# Estimates from a network trained on simulations for materials that may not exist (not calculations)

1. C$_{12}$H$_8$Br$_2$CoN$_4$S$_2$ [P$\bar{1}$]: ML-r²SCAN+rVV10 electron density-of-states effective mass 9.4 m₀
2. LiInS2 [Pna21]: ML-r²SCAN Fröhlich coupling constant α for holes 1.70
3. Sr$_5$Ca [Pmmn]: ML-r²SCAN total magnetic moment per atom 0.005 μB/atom
4. Ba$_3$BiRhO$_6$ [R$\bar{3}$c]: ML-r²SCAN shifted to the HSE06 gap + SOC ordinary index n$_o$ at 589 nm (E ⊥ c) 2.39